Q: What does ML-r²SCAN+rVV10 give for a cubic ZnAl₂O₄ (100)/cubic FeNi₃ (100) junction (remark: this method failed a lab check)?
A: The separation work is 2.84 J m-2.

Q: What does ML-r²SCAN+rVV10 give for a tetragonal CoPt (001)/orthorhombic PdGe (101) junction (remark: this method failed a lab check)?
A: The separation work is 3.56 J m-2.

Q: What does ML-r²SCAN+rVV10 give for a fcc Au (110)/orthorhombic RuGa₂ (001) junction (remark: this method failed a lab check)?
A: The separation work is 2.65 J m-2.

Q: What does ML-r²SCAN+rVV10 give for Pm-3m ScAl3(110) on P-4m2 CdZnTe2(100) [zincblende (110)] (remark: this method failed a lab check)?
A: The separation work is 1.24 J m-2.

Q: What does ML-r²SCAN+rVV10 give for a cubic CaS (100)/tetragonal K₂MgH₄ (001) junction (remark: this method failed a lab check)?
A: The separation work is 0.38 J m-2.

Q: What does ML-r²SCAN+rVV10 give for a hexagonal Cr₂AlC (0001)/cubic ZnAl₂O₄ (100) junction (remark: this method failed a lab check)?
A: The separation work is 3.07 J m-2.

Task: estimate the ML-r²SCAN+rVV10 result for a cubic LaSe (100)/tetragonal InGaP₂ (100) [zincblende (110)] junction (remark: this method failed a lab check).
Answer: separation work 1.22 J m-2

Task: estimate the ML-r²SCAN+rVV10 result for a monoclinic Zn₃Mo₂O₉ (001)/tetragonal ZnF₂ (101) junction (remark: this method failed a lab check).
Answer: separation work 0.93 J m-2

Q: What does ML-r²SCAN+rVV10 give for a B2 HoRh (110)/monoclinic Ta₂O₅ (100) junction (remark: this method failed a lab check)?
A: The separation work is 1.91 J m-2.

Task: estimate the ML-r²SCAN+rVV10 result for Pa-3 MgTe2(100) on R-3m RbTbS2(10-11) (remark: this method failed a lab check).
Answer: separation work 0.41 J m-2

Task: estimate the ML-r²SCAN+rVV10 result for a SiO₂ (100) (P4₁2₁2)/pyrochlore La₂Zr₂O₇ (110) junction (remark: this method failed a lab check).
Answer: separation work 2.10 J m-2

Task: estimate the ML-r²SCAN+rVV10 result for a cubic CsAu (110)/cubic SiC₂N₄ (100) junction (remark: this method failed a lab check).
Answer: separation work 0.90 J m-2